Machine-learning estimates, not calculations

estimated HSE run on HfO2 (space group Pca21), F on O's site next to S on O's site (remark: shallow levels aren't counted) finished: (+3/+1) thermodynamic transition level below the conduction band edge = 4.24 eV